Estimates, from a fitted model

Columns: ML-estimated elastic stiffness constant C11 [GPa]; ML-estimated volume per atom [Å³]; ML-estimated enthalpy of formation ΔH_f [eV/at.]; ML-estimated thermal conductivity [W/m·K]
In$_3$Fe$_2$ (P$\bar{3}$m1, no. 164) | 132 18.28 0.03 7.1
ZrTa$_4$Ge$_6$ | 290 16.69 -0.46 9.6
TlAlS$_2$ | 54 24.1 -1.02 1.05
Al$_{0.8}$Co$_{6.32}$W$_{0.704}$Mo$_{0.176}$ | 280 11.60 -0.08 18.2
Hf$_{0.8}$Y$_{0.2}$O$_{1.909}$ (Fm$\bar{3}$m, no. 225) | 382 11.98 -3.85 2.02
RhOF (P3m1, no. 156) | 238 11.10 -1.27 11.3
Yb$_3$Te | 65 32.9 -0.96 1.47
K$_5$Tc$_3$O$_{13}$ | 37.1 17.08 -1.84 1.63